ML estimates for known or invented materials:

According to ML-r2SCAN+rVV10, glassy Al₂O₃-SiO₂-BaO-ZrO₂ (28.8 mol% SiO₂, 26 mol% BaO and 8.2 mol% ZrO₂, balance Al₂O₃) (remark: a learned potential made the glass) has an elastic modulus of 82 GPa.